crystal, functional, remark, result
melt-quenched amorphous S₅₁Ge₃₀Ga₁₀As₉, ML-r2SCAN+D3, a learned potential made the glass, per-atom formation energy -0.28 eV per atom
Fe on top of SiGe (110), ML-r2SCAN with HSE06 band edges, this method failed a lab check, n-type Schottky barrier 0.64 eV